Properties predicted by machine learning for possibly hypothetical materials.

Crystal, Space group, Method, mh* [m_0]
Sn₄AgRb₃, "Pmmn, No. 59", ML-r2SCAN, 0.59
La2AlMoO6, P21/c, ML-r2SCAN+U, 3.8